Estimated by a model fitted to DFT

Within surrogate r2SCAN+rVV10, Pm3̄m PaIr₃ (110) on a Pm3̄m HoRh (100) substrate is found to have a work per unit area to separate the interface into two free surfaces of 4.67 J/m^2. Within surrogate r2SCAN+rVV10, Pd (001)/OsO₂ (110) (rutile structure) (remark: this method has passed no lab check, and failed one on pairs that react) is found to have a reversible work per unit area to separate the interface into two free surfaces of 2.06 J/m^2. I4/mmm WSi₂ (001) on a Cmce Ga (001) substrate was studied in surrogate r2SCAN+rVV10, where its work per unit area to separate the interface into two free surfaces equals 1.92 J/m^2. Within surrogate r2SCAN+rVV10, Cu₃Au (111)/Ti-terminated PbTiO₃ (100) (tetragonal perovskite structure) (remark: this method failed a lab check: a work of adhesion's change between two substrates) is found to have a reversible work per unit area to separate the interface into two free surfaces of 0.98 J/m^2. Within surrogate r2SCAN+rVV10, Pm3̄m NiAl (110) on a P4/mmm FePt (101) substrate is found to have a work per unit area to separate the interface into two free surfaces of 3.78 J/m^2. P4̄2₁c Pd₄S (100) on a Fm3̄m NiSi₂ (110) substrate was studied in surrogate r2SCAN+rVV10, where its work per unit area to separate the interface into two free surfaces equals 3.53 J/m^2. Fm-3m PbSe(100) on F-43m TbNiSb(110) was studied in surrogate r2SCAN+rVV10, where its work per unit area to separate the interface into two free surfaces equals 1.17 J/m^2. P4̄2₁c Pd₄S (110) on an I4/mcm W₂B (101) substrate was studied in surrogate r2SCAN+rVV10, where its work per unit area to separate the interface into two free surfaces equals 4.86 J/m^2. F-43m InP(110) on Pbam Pb3O4(100) was studied in surrogate r2SCAN+rVV10, where its work per unit area to separate the interface into two free surfaces equals 1.43 J/m^2. Within surrogate r2SCAN+rVV10, Fm-3m Ir2P(100) on Pnma Sr2Sn(001) (remark: this method failed a lab check: work of separation) is found to have a work per unit area to separate the interface into two free surfaces of 2.57 J/m^2. R3̄m BaSiF₆ (112̄0) on an I4/mmm Ba₂ZnN₂ (101) substrate was studied in surrogate r2SCAN+rVV10, where its work per unit area to separate the interface into two free surfaces equals 0.41 J/m^2. Im3̄m Nb (110) on a Fm3̄m Li₂Se (111) substrate was studied in surrogate r2SCAN+rVV10 (remark: this method failed a lab check: work of separation), where its work per unit area to separate the interface into two free surfaces equals 0.71 J/m^2.